Read every value below as a machine-learned estimate of what the stated method would give, not as a calculation or measurement. Some random noise has been added.

In this work, the association energy (energy released on pairing, with all species neutral) for the S_i defect paired with substitutional Ag at nearest-neighbour distance in germanium at the ML-HSE06 level is 0.79 eV.
For the full dissociation energy (cost of separating the cluster into a vacancy and individual dopants, all neutral) of a vacancy whose nearest neighbours include one N and two Mg in Si (Fd-3m), ML-HSE06 yields about 5.8 eV.
Note on a vacancy decorated with two In on adjacent substitutional sites in germanium after capturing an interstitial Ni atom: trap binding energy (last interstitial only, all species neutral, positive if trapped) with ML-HSE06 is 2.2 eV.
For substitutional Cu immediately neighbouring an extra Ti atom between lattice sites in Ge (Fd-3m), the ML-HSE06 pair binding energy (neutral charge states, negative if unbound) is about 2.2 eV.
Modelling In on the Si sublattice adjacent to the Al-on-Si substitution in SiGe, ordered as zinc blende (the real alloy is random) (remark: all defects neutral) with ML-HSE06, one finds that the defect-pair binding energy is 0.3 eV.
The incremental interstitial binding energy obtained with ML-HSE06 for the vacancy-centred N4V cluster in silicon after capturing an extra Fe atom between lattice sites (remark: all defects neutral) is 0.6 eV.
